Predictions of a model fitted to DFT for possibly hypothetical materials (not simulated directly)

We ran an ML model of a learned potential on amorphous Ge₀.₄₃In₀.₂₂Y₀.₂₂Ti₀.₁₃O₁.₇₈ and found that its specific mass is 4.45 g/cm³. We ran ML-r2SCAN+rVV10 on amorphous B₀.₄₈Si₀.₃₆Al₀.₁₆OxNy (N/(N+O) = 0.48) (remark: a learned potential made the glass) and found that its gravimetric density is 2.40 g/cm³. When an iridium interstitial in Ga₂BiP in I4̄2d, no. 122 is calculated with an ML model of the study of a defect (r2SCAN+rVV10, against HSE06's band edges) (remark: further charges may be stable), the defect formation energy at mid-gap under the most favorable growth conditions is 3.26 eV. When the (110) surface plane of Ba₆Hf₁₀Cu₂Si₂N₇ in C2/m, no. 12 is calculated with ML-r²SCAN, the E_vac − EF is 2.46 eV. We ran ML-LDA on Ba₃Ca₃Ta₄Cr₄N₁₆ in R3̄m, no. 166 and found that its predicted E_gap is 0.00 eV. When the (110) surface plane of Sc₃C₄ in P4/mnc, no. 128 is calculated with ML-r²SCAN, the surface energy σ is 1.43 J/m². We ran ML-r2SCAN+rVV10 with HSE06 band edges on a Sr₃BiN(110) [Pm3̄m]/AlF₃(101̄4) [R3̄c] stack and found that its barrier height for holes going from Sr₃BiN to AlF₃ is 7.04 eV. When calcium diffusing interstitially in CaAg₂O₄ in Pbcm, no. 57 (ion charge: -1, path: the easiest) is calculated with ML-HSE06 on a learned potential's paths, the E_mig is 0.88 eV. We ran ML-r2SCAN+U on Mn₃Tl₂Zn₃In₄F₁₈ in P1̄, no. 2 and found that its effective mass of holes is 4.6 mₑ. When SnMg₁₆Cd₇S₈C₁₆ in Pm, no. 6 is calculated with ML-HSEsol, the predicted E_gap is 0.65 eV. When Sr₂CuN₆F₄ in P1̄, no. 2 is calculated with ML-r²SCAN, the electron band mass is 20.7 mₑ. We ran ML-r²SCAN on V₁₃Al₃ in Amm2, no. 38 and found that its ΔEf is -0.14 eV/atom.